Estimated by a model fitted to DFT

{"formula": "cubic YPt₂(110)/cubic CeO₂(110)", "xc": "ML-predicted r2SCAN+rVV10", "remark": "this method failed a lab check: work of separation", "work of separation [J/m²]": 2.4}
{"formula": "Fm-3m Ag(100) on P-3m1 Ti2O(0001)", "xc": "ML-predicted r2SCAN+rVV10", "work of separation [J/m²]": 3.2}
{"formula": "cubic LaMg(110)/cubic BaF₂(111)", "xc": "ML-predicted r2SCAN+rVV10", "remark": "this method failed a lab check: work of separation", "work of separation [J/m²]": 0.7}
{"formula": "hexagonal Nb₂AlC(101̄0)/cubic Th(111)", "xc": "ML-predicted r2SCAN+rVV10", "work of separation [J/m²]": 2.4}
{"formula": "Pnnm FeSe2(101) on C2/m Al2O3(100)", "xc": "ML-predicted r2SCAN+rVV10", "work of separation [J/m²]": 0.4}
{"formula": "monoclinic V₂O₅(001)/orthorhombic SrY₂O₄(100)", "xc": "ML-predicted r2SCAN+rVV10", "work of separation [J/m²]": 0.8}
{"formula": "NbO(110) with a K(110) overlayer", "xc": "ML-predicted r2SCAN+rVV10", "remark": "this method has passed no lab check, and failed one on pairs that react", "work of separation [J/m²]": 0.9}
{"formula": "hexagonal MgMoN₂(101̄2)/orthorhombic PbZrO₃(001)", "xc": "ML-predicted r2SCAN+rVV10", "work of separation [J/m²]": 2.1}
{"formula": "Fm-3m PbTe(111) on R-3m RbHoSe2(10-14)", "xc": "ML-predicted r2SCAN+rVV10", "work of separation [J/m²]": 0.4}
{"formula": "orthorhombic ScGe(111)/cubic Cu(111)", "xc": "ML-predicted r2SCAN+rVV10", "work of separation [J/m²]": 2.5}
{"formula": "P63/mcm Zr5Al3C(0001) on P63/mcm Sc5Si3(0001)", "xc": "ML-predicted r2SCAN+rVV10", "work of separation [J/m²]": 4.4}
{"formula": "Im-3m Li(110) on Fm-3m VN(100)", "xc": "ML-predicted r2SCAN+rVV10", "work of separation [J/m²]": 1.9}
{"formula": "cubic Ti₃AlN(100)/cubic YZn(100)", "xc": "ML-predicted r2SCAN+rVV10", "work of separation [J/m²]": 2.7}
{"formula": "Sr-terminated SrSnO₃(010) with a CuZn(110) overlayer", "xc": "ML-predicted r2SCAN+rVV10", "remark": "this method failed a lab check: a work of adhesion's change between two substrates", "work of separation [J/m²]": 0.8}
{"formula": "trigonal Mg₃Nb₆O₁₁(011̄2)/tetragonal Cu₂CdSiTe₄(001)", "xc": "ML-predicted r2SCAN+rVV10", "work of separation [J/m²]": 1.1}
{"formula": "diamond-type C(110) with a Ga(010) overlayer", "xc": "ML-predicted r2SCAN+rVV10", "remark": "this method failed its lab check", "work of separation [J/m²]": 3.2}